Estimates, from a fitted model

Columns: ML-estimated fundamental gap [eV]; ML-estimated highest phonon frequency [cm⁻¹]; ML-estimated energy of formation [eV/atom]; ML-estimated thermal conductivity [W/(m K)]; ML-estimated static dielectric constant
Pb4SeCl6 2.89 220 -1.1 0.422 38.7
GeAs1.95Bi0.05 (#55) 1.00 300 -0.08 4.92 16.5
Cs2TiAgF6 3.34 570 -3.0 0.77 8.5
Ba3Nb3GdO12 4.02 830 -3.3 1.10 39.2
Cs7Ti3PbBr21 1.68 260 -1.7 0.333 9.5
Rb2CuSbSe3 1.51 250 -0.80 0.53 11.4
LaLuSe3 (Cmcm) 1.57 210 -2.1 1.23 19.6
Er3MoO6Br3 (P63/m) 2.76 830 -2.9 1.63 14.5
ZrSe1.71S0.29 1.14 300 -1.5 4.31 39.6
Sr4P3 1.33 290 -1.3 1.60 18.8
Ba0.95Mn0.05O 3.43 250 -2.8 1.47 40.5
K2NaFeBr6 1.73 230 -1.5 0.91 7.8
MoAg2S4 1.81 490 -0.35 1.30 7.6
In7Ag3O12 2.42 620 -1.5 6.6 10.0
SnZr0.7Hf0.3Se3 0.91 250 -1.1 0.86 39.8
GdCd2Fe4BO11 2.10 960 -2.1 3.13 18.9
BaAgGeAuSe4 1.55 280 -0.78 0.458 12.7
AgBa4InO6 3.00 560 -2.4 1.12 17.3
Cs6Ti2S6O 2.90 610 -1.7 0.59 8.1
KNaGdNbO5 4.34 790 -2.9 1.76 16.3
Li2CoSn3Se0.02S7.98 1.33 380 -0.75 1.09 13.1
SrScBO3F2 5.92 1300 -3.6 3.59 12.3
Sc1.94Bi0.06O3 5.23 700 -3.9 9.2 16.8
Ag2CdSi2S6 (#9) 2.79 580 -0.65 0.53 9.3